Surrogate-model predictions

Within ML-estimated r²SCAN+rVV10, orthorhombic PtGe₂ (110) deposited on orthorhombic Sc₂Te₃ (001) (remark: this method failed a lab check: work of separation) is found to have a work of separation of 0.64 J/m².
Within ML-estimated r²SCAN+rVV10, WC-type MoP (101̄1) deposited on SnSe (100) (Pnma) (remark: this method failed a lab check: work of separation) is found to have a work of separation of 1.57 J/m².
Within ML-estimated r²SCAN+rVV10, rock-salt InTe (100) deposited on hexagonal Hf (0001) is found to have a work of separation of 2.22 J/m².
Within ML-estimated r²SCAN+rVV10, hexagonal ZrB₂ (0001) deposited on orthorhombic Cu₃Sn (100) is found to have a work of separation of 3.55 J/m².
C15 ScNi₂ (111) deposited on zinc-blende BeTe (110) was studied in ML-estimated r²SCAN+rVV10 (remark: this method failed a lab check: work of separation), where its work of separation equals 1.68 J/m².
orthorhombic LaYO₃ (100) deposited on rhombohedral MoS₂ (0001) was studied in ML-estimated r²SCAN+rVV10, where its work of separation equals 0.5 J/m².
Within ML-estimated r²SCAN+rVV10, δ-NbN (100) deposited on bcc Mo (110) is found to have a work of separation of 3.7 J/m².
fcc Pd (100) deposited on orthorhombic ScGe₂ (021) was studied in ML-estimated r²SCAN+rVV10, where its work of separation equals 3.76 J/m².